Estimates, from a fitted model

ML-estimated atomic volume Ω [Å³]:
Ga2Gd4O9 is 14.4
NSn₂ is 19.7
CrH₁₂I(N₂O)₂ is 10.5
gallium aluminum germanide (GaAlGe) is 19.2
intermetallic Ba₂CdBi₂ is 38
Nd4Mn2InSi4 is 21
magnesium zirconate is 11.2
SnTeI is 37
barium yttrium titanium oxide (BaY₂Ti₃O₁₀) is 12.4
intermetallic LuAgBi is 25
SrNi₂(SbO₄)₂ (R-3) is 12.2
scandium tantalum oxide (Sc₃Ta₇O₂) is 16.5
neodymium hafnium nitride (Nd₂Hf₃N₆) is 14.1
titanium platinum hydride (Ti₃PtH₃) is 10.2
zinc mercury selenide (Zn₀.₃₃Hg₀.₆₇Se) is 26
intermetallic BaSrSmBi₂ is 38
K3InP2 is 32
intermetallic HfAlIr (Pnma) is 16.9
Ca₃Ir(BN)₃ is 13.8
europium yttrium aluminum phosphide (Eu₃YAl₂P₅) is 24
tungsten nickel carbide (W₃Ni₂C) (P4₁32) is 12.1
RbEuTaHO5 is 14.0
LiGePO₅ is 10.5
Na4Hf2Ge3Te12 is 31
NaFeTe₂S₆ is 24
sodium strontium barium phosphide (NaSr₀.₀₄Ba₀.₉₆P) is 28
WTePb₂O₈ is 14.4
C₄CdH₄N₆ is 12.2
Rb₂Sb₀.₆Dy₀.₄Br₆ is 35
Rb₄SeO₅ (C2/c) is 20
Bi2Si4Sr3O14 is 14.2
LaNb₄Ag₄O₆F₁₅ is 13.9